1. Os3Tl on an a-HfO2 substrate: ML-r2SCAN (remark: a learned potential made the glass) unrelaxed work of adhesion 0.50 J/m^2